Calculated results with some random noise added

approximate hybrid DFT (HSE06) predicts that the Ta-Ba pair (TaHf–BaHf) in m-hafnium(IV) oxide (remark: the host may rearrange around Ba_Hf–Ta_Hf(+2); a lower state of Ba_Hf–Ta_Hf(+2) may be missing; the host may rearrange around Ba_Hf–Ta_Hf(+1)) has a (2+/+) thermodynamic transition level above the valence band edge of 0.1 eV.